Estimated by a model fitted to DFT

rhombohedral Bi2Te3 (0001) covered by C15 LuIr2 (100)
functional: surrogate r2SCAN+rVV10
remark: this method failed a lab check: work of separation
work of separation (WoS): 1.74 J/m2

rhombohedral Bi3Se4 (0001) covered by monoclinic Ni3Sn4 (001)
functional: surrogate r2SCAN+rVV10
work of separation (WoS): 1.18 J/m2

monoclinic HfS3 (001) covered by rhombohedral B (11-20)
functional: surrogate r2SCAN+rVV10
work of separation (WoS): 1.73 J/m2

I41/amd Sn(100) on P2/c MgWO4(010)
functional: surrogate r2SCAN+rVV10
remark: this method failed a lab check: work of separation
work of separation (WoS): 0.31 J/m2

orthorhombic PtGe2 (101) covered by orthorhombic Zr3AlN (010)
functional: surrogate r2SCAN+rVV10
work of separation (WoS): 3.87 J/m2

cubic Co2MnSi (110) covered by cubic LiZn (100)
functional: surrogate r2SCAN+rVV10
work of separation (WoS): 2.35 J/m2

L12 HfIr3 (100) covered by oP10-CrB4 (100)
functional: surrogate r2SCAN+rVV10
work of separation (WoS): 6.4 J/m2

I4/mmm Pt2Si(101) on Fm-3m K2O(110)
functional: surrogate r2SCAN+rVV10
remark: this method failed a lab check: work of separation
work of separation (WoS): 1.26 J/m2

F-43m InP(100) on P3121 BaZnO2(01-12)
functional: surrogate r2SCAN+rVV10
work of separation (WoS): 1.24 J/m2

bcc K (111) covered by tetragonal CoSn2 (100)
functional: surrogate r2SCAN+rVV10
work of separation (WoS): 1.23 J/m2

α-MoGe2 (101) covered by C15 MgCu2 (100)
functional: surrogate r2SCAN+rVV10
work of separation (WoS): 2.6 J/m2

interface between Rh (001) and Y2Si2O7 (111)
functional: surrogate r2SCAN+rVV10
remark: this method failed a lab check: a work of adhesion's change between two substrates
interfacial cleavage energy: 1.11 J/m2

P-43m Cu3TaS4(110) on F-43m AlAs(110)
functional: surrogate r2SCAN+rVV10
work of separation (WoS): 0.88 J/m2

cubic SrHg (111) covered by C15 YPt2 (111)
functional: surrogate r2SCAN+rVV10
work of separation (WoS): 2.43 J/m2

hexagonal Be (10-10) covered by rhombohedral HgIn (10-14)
functional: surrogate r2SCAN+rVV10
work of separation (WoS): 1.66 J/m2

monoclinic Ni3Sn4 (100) covered by tetragonal Co2B (110)
functional: surrogate r2SCAN+rVV10
work of separation (WoS): 3.95 J/m2

antiperovskite K3AuO (110) covered by trigonal Ti3O (10-11)
functional: surrogate r2SCAN+rVV10
remark: this method failed a lab check: work of separation
work of separation (WoS): 1.96 J/m2

cubic Rb2O (111) covered by tetragonal Hf2Si (101)
functional: surrogate r2SCAN+rVV10
remark: this method failed a lab check: work of separation
work of separation (WoS): 1.45 J/m2

Ru(0001) on LaGaO3(100) (orthorhombic perovskite structure)
functional: surrogate r2SCAN+rVV10
remark: this method failed a lab check: a work of adhesion's change between two substrates
interfacial cleavage energy: 1.7 J/m2

interface between Pb (111) and diamond-type C (111)
functional: surrogate r2SCAN+rVV10
remark: this method failed its lab check
interfacial cleavage energy: 0.6 J/m2

rock-salt TbTe (100) covered by hexagonal HfB2 (10-11)
functional: surrogate r2SCAN+rVV10
work of separation (WoS): 1.53 J/m2

Pnma Co2Si(001) on C2/m TaTe2(20-1)
functional: surrogate r2SCAN+rVV10
work of separation (WoS): 1.15 J/m2

AlB2-type ThNi2 (10-11) covered by orthorhombic Pd7Se4 (110)
functional: surrogate r2SCAN+rVV10
work of separation (WoS): 3.24 J/m2

cubic InSb (110) covered by cubic Cu3TaSe4 (110)
functional: surrogate r2SCAN+rVV10
work of separation (WoS): 0.55 J/m2